These calculated values have been blurred a little, so none is exact.

The approximate r²SCAN result for the double donor level (+/2+) above E_v of S on O's site next to W on Hf's site in monoclinic HfO2 (P21/c) (remark: a level of S_O–W_Hf may be missing) is about 2.23 eV.
With approximate HSE, the energy barrier for migration within the (0 0 1) plane for titanium diffusing interstitially in rhombohedral YOF (R-3m, doubly positive, unpaired electrons: 2) (remark: 1 of the search's elastic bands or relaxations gave no result, which could hide a lower path; r2SCAN's barrier changed by +0.44 eV from the smaller supercell to the larger, so it may not be converged in the cell's size; In r2SCAN the search met a form with two or more host atoms on other elements' sites, 3.8 eV under the path's top) is about 4.81 eV.
Approximate r²SCAN | the N_O-Mg_Sc complex in bixbyite Sc2O3 | minimum energy found with respect to the nearest pair for charge -2 and defect–defect distance 4.41 Å | about -0.22 eV
For the Va_N-Be_B complex in cubic BN (remark: v_N can rearrange into a lower defect), the approximate HSE association energy (positive if bound) for neutral defects is 5.7 eV.
Density functional theory with approximate HSE puts the association energy (positive if bound) for neutral defects for Ca on Al's site next to Sc on Al's site in wurtzite AlN (P63mc) at about 0.2 eV.
For a system consisting of B(01-12) [R-3m]/Bi2Se3(0001) [R-3m], the approximate r2SCAN+rVV10 with HSE06 band edges barrier height for electrons going from the substrate to the film is 2.20 eV.
We report the approximate r2SCAN+rVV10 with HSE06 band edges barrier height for holes going from the bottom layer to the top layer for the 2D heterostructure WSeTe/SnSe2 (remark: unreliable, as it has next to no gap; this method failed a lab check: barrier for holes) as about -1.9 eV.
With approximate HSE, the double acceptor level (2-/-) below E_c for the Va_Ge-Sb_Si complex in zinc-blende Si0.5Ge0.5 (compositionally ordered alloy) (remark: Sb_Si–v_Ge(-1) can rearrange into a lower defect; Sb_Si–v_Ge(-2) can rearrange into a lower defect; Sb_Si–v_Ge can rearrange into a lower defect) is about -0.2 eV.
If you need the association energy (positive if bound) for (Ga_Al-Zr_Al) (q = 0) from Ga_Al (q = 0) + Zr_Al (q = 0) for the Zr_Al-Ga_Al complex in wurtzite AlN, approximate r²SCAN gives about 0.01 eV.
The grain boundary segregation energy for the lowest-energy site that approximate r²SCAN assigns to Se solute in Al at 600 K is about -1.18 eV.
For vacancy-mediated zinc diffusion on the ruthenium sublattice in hcp Ru (P6_3/mmc), we find the approximate r²SCAN impurity-vacancy binding energy (positive for attraction) to be 0.31 eV.
The grain boundary segregation energy for the lowest-energy site obtained with approximate r²SCAN for Pb in Ta at 700 K is -0.16 eV.
We consider O on C's site next to Ti on Si's site in 4H-SiC (P63mc), for which the approximate HSE association energy (positive if bound) for neutral defects is 1.16 eV.
Approximate r²SCAN predicts the three-dimensional migration energy for F migration by the vacancy mechanism in GeO2 (P3121, α-quartz, on O's site, paired with a vacancy of O, charge +1) to be 3.32 eV.
With approximate r²SCAN, the minimum energy found with respect to the nearest pair for charge 0 and defect–defect distance 4.01 Å for B on Ge's site next to Sb on Ge's site in diamond-cubic Ge (Fd-3m) is about 0.2 eV.
The table lists the approximate r²SCAN per-defect segregation energy for a Ru (10-11) grain boundary with C at interstitial site 1 and substitutional S at the loose site in a 2-fold supercell as about -0.5 eV.
The approximate r²SCAN prediction for the energy of segregation to the interface from within In0.25Ga0.75N of the In0.25Ga0.75N/GaN(0001) heterojunction with an interfacial Sb_N defect (0.71×10¹⁴ atoms/cm²) is about -0.1 eV.
